Machine-learning estimates, not calculations

We ran ML-predicted r²SCAN+rVV10 on Mo(100) (Im3̄m) on a KCuO₂(110) (Cmcm) substrate (remark: this method failed a lab check: work of separation) and found that its ideal work of separation (W_sep) is 4.04 J m⁻². When Pm-3m VRh3(100) on Fm-3m Be2C(111) is calculated with ML-predicted r²SCAN+rVV10 (remark: this method failed a lab check: work of separation), the ideal work of separation (W_sep) is 2.99 J m⁻². We ran ML-predicted r²SCAN+rVV10 on Fm-3m Au(110) on Pmmn Cu3Ge(001) and found that its ideal work of separation (W_sep) is 2.63 J m⁻². When Be(0001) (P6₃/mmc) on a Li(110) (Im3̄m) substrate is calculated with ML-predicted r²SCAN+rVV10, the ideal work of separation (W_sep) is 2.02 J m⁻². We ran ML-predicted r²SCAN+rVV10 on Ti₅Si₄(001) (P4₁2₁2) on a HoRh(110) (Pm3̄m) substrate and found that its ideal work of separation (W_sep) is 3.02 J m⁻². We ran ML-predicted r²SCAN+rVV10 on HoMg(110) (Pm3̄m) on a SrHg(111) (Pm3̄m) substrate and found that its ideal work of separation (W_sep) is 1.58 J m⁻². We ran ML-predicted r²SCAN+rVV10 on VRh₃(110) (Pm3̄m) on a Lu₂O₃(110) (Ia3̄) substrate (remark: this method failed a lab check: work of separation) and found that its ideal work of separation (W_sep) is 2.64 J m⁻². When Au(100) (Fm3̄m) on a Ba₂Nb₅O₉(001) (P4/mmm) substrate is calculated with ML-predicted r²SCAN+rVV10, the ideal work of separation (W_sep) is 1.68 J m⁻².